These calculated values have been blurred a little, so none is exact.

In this work, the E_seg (from bulk Ge) for Zn_Ge or Zn_Si at the Si₀.₅Ge₀.₅/Ge(001) heterointerface (0.78 x 10^14 cm^-2) (remark: the alloy is an ordered stand-in) at the approximate r2SCAN meta-GGA level is about 0.10 eV.
Approximate HSE06 hybrid DFT predicts the interface segregation energy with respect to a bulk-like site in Si₀.₅Ge₀.₅ for Se_Ge or Se_Si at the Si₀.₅Ge₀.₅/Ge(001) heterointerface (1.55 x 10^14 cm^-2) (remark: the alloy is an ordered stand-in) to be about 0.06 eV.
Within the approximate r2SCAN meta-GGA approximation, the E_seg (from bulk Si) for substitutional Zn on Ge or Si sites at the Si/Si₀.₇₅Ge₀.₂₅(001) heterointerface (1.66 x 10^14 cm^-2) (remark: the alloy is an ordered stand-in) takes the value -0.23 eV.
If approximate r2SCAN meta-GGA is used for beryllium sitting on gallium or indium sites where the In₀.₅Ga₀.₅As layer meets the underlying InP(001) (0.72 x 10^14 cm^-2), the resulting interface segregation energy with respect to a bulk-like site in InP is about -0.1 eV.
With the approximate r2SCAN meta-GGA functional, the interface segregation energy with respect to a bulk-like site in In₀.₂₅Ga₀.₇₅As for cadmium sitting on gallium or indium sites where the In₀.₂₅Ga₀.₇₅As layer meets the underlying GaAs(001) (1.56 x 10^14 cm^-2) works out to 0.14 eV.
The approximate HSE06 hybrid DFT E_seg (from bulk Ge) for interfacial Na_i in GaAs/Ge(110) (1.46 x 10^14 cm^-2) is about -0.09 eV.
The approximate r2SCAN meta-GGA value of the interface segregation energy with respect to a bulk-like site in GaAs for tellurium sitting on arsenic or phosphorus sites where the In₀.₅Ga₀.₅P layer meets the underlying GaAs(001) (0.78 x 10^14 cm^-2) is 0.0 eV.
Here the interface segregation energy with respect to a bulk-like site in GaAs for P replacing As at the interface between Al₀.₅Ga₀.₅As and the GaAs(001) substrate (0.78 x 10^14 cm^-2) is given by approximate r2SCAN meta-GGA as about -0.05 eV.
The interface segregation energy with respect to a bulk-like site in GaAs obtained with approximate HSE06 hybrid DFT for tin sitting on aluminum or gallium sites where the AlAs layer meets the underlying GaAs(001) (1.56 x 10^14 cm^-2) is about -0.1 eV.
For interfacial Na_i in Si₀.₅Ge₀.₅/Si(111) (1.95 x 10^14 cm^-2) (remark: the alloy is an ordered stand-in), we find the approximate r2SCAN meta-GGA E_seg (from bulk Si) to be about -0.22 eV.
The approximate HSE06 hybrid DFT prediction for the E_seg (from bulk Si) of Tl in place of Ge or Si at the interface of Si0.5Ge0.5 on Si(110) (1.19×10¹⁴ per cm²) (remark: the alloy is an ordered stand-in) is -0.3 eV.
Within approximate r2SCAN meta-GGA, the interface segregation energy with respect to a bulk-like site in Al₀.₅Ga₀.₅As for Fe in place of Al or Ga at the interface of Al0.5Ga0.5As on GaAs(001) (1.56×10¹⁴ per cm²) comes to 0.0 eV.
Here the E_seg (from bulk Si) for substitutional Al on Ge or Si sites at the Ge/Si(001) interface (1.69 x 10^14 cm^-2) is given by approximate r2SCAN meta-GGA as about -0.6 eV.
Approximate HSE06 hybrid DFT predicts the interface segregation energy with respect to a bulk-like site in InP for scandium sitting on gallium or indium sites where the In₀.₅Ga₀.₅As layer meets the underlying InP(001) (1.43 x 10^14 cm^-2) to be 0.0 eV.
According to approximate HSE06 hybrid DFT, the E_seg (from bulk Ge) for substitutional Bi on Ge or Si sites at the Ge/Si(111) interface (1.95 x 10^14 cm^-2) equals about -0.17 eV.
As for a substitutional Be impurity (Ge or Si site) at the Si₀.₇₅Ge₀.₂₅-on-Si(001) interface (1.69 x 10^14 cm^-2) (remark: the alloy is an ordered stand-in), the interface segregation energy with respect to a bulk-like site in Si₀.₇₅Ge₀.₂₅ with approximate HSE06 hybrid DFT comes out at about 0.1 eV.
According to approximate r2SCAN meta-GGA, the interface segregation energy with respect to a bulk-like site in GaAs for Bi replacing As at the interface between Al₀.₅Ga₀.₅As and the GaAs(001) substrate (1.56 x 10^14 cm^-2) equals -0.05 eV.
The approximate r2SCAN meta-GGA interface segregation energy with respect to a bulk-like site in GaAs for Al₀.₂₅Ga₀.₇₅As on GaAs(001) with Cu incorporated interstitially at the interface (1.56 x 10^14 cm^-2) is about -0.12 eV.
